Machine-learning estimates, not calculations

Calculations on the V_{O}-Re_{Al} associate in alpha-alumina (No. 167) with surrogate HSE (remark: shallow levels aren't counted) yield a transition level above valence band (-3/-4) of 8.06 eV. Calculations on hafnium-vacancy-assisted migration of hafnium-site cadmium in monoclinic hafnium oxide (No. 14) (6- charge state) with surrogate HSE yield a migration barrier of 2.53 eV.